Estimated by a model fitted to DFT

compound & theory & remark & ideal work of separation (W$_{sep}$) [J m⁻²] \\
\hline
Ti$_2$O(0001) (P$\bar{3}$m1) on top of TiCoSb(110) (F$\bar{4}$3m) & surrogate r2SCAN+rVV10 & this method failed a lab check: work of separation & 3.82 \\
BaNb$_7$O$_9$(001) (P4/mmm) on top of MoTe$_2$(0001) (P6$_3$/mmc) & surrogate r2SCAN+rVV10 & this method failed a lab check: work of separation & 0.67 \\
Fm-3m Ni(100) on P63/mcm Zr5Al3C(10-10) & surrogate r2SCAN+rVV10 & - & 4.28 \\
Ti$_3$B$_4$(001) (Immm) on top of CrB(111) (Cmcm) & surrogate r2SCAN+rVV10 & - & 4.16 \\
MnAs(10$\bar{1}$0) (P6$_3$/mmc) on top of Sn$_2$S$_3$(001) (Pnma) & surrogate r2SCAN+rVV10 & this method failed a lab check: work of separation & 0.65 \\
NbSe$_2$(0001) (P6$_3$/mmc) on top of La$_2$O$_2$S(0001) (P$\bar{3}$m1) & surrogate r2SCAN+rVV10 & this method failed a lab check: work of separation & 0.5 \\
I-42d CuGaSe2(110) on P63/mmc YSF(10-10) & surrogate r2SCAN+rVV10 & - & 0.64 \\
Im-3m Na(110) on P2/c InTaO4(110) & surrogate r2SCAN+rVV10 & this method failed a lab check: work of separation & 2.13 \\
Pd(100) (Fm$\bar{3}$m) on top of Ru$_5$Si$_3$(110) (Pbam) & surrogate r2SCAN+rVV10 & - & 4.26 \\
CaSnO$_3$(001) (Pnma) on top of CuPN$_2$(100) (I$\bar{4}$2d) & surrogate r2SCAN+rVV10 & - & 1.74 \\
Ti$_5$Si$_4$(101) (P4$_1$2$_1$2) on top of TaSi$_2$(10$\bar{1}$0) (P6$_4$22) & surrogate r2SCAN+rVV10 & - & 3.7 \\
AuSn$_4$(010) (Ccce) on top of Au(100) (Fm$\bar{3}$m) & surrogate r2SCAN+rVV10 & - & 1.63 \\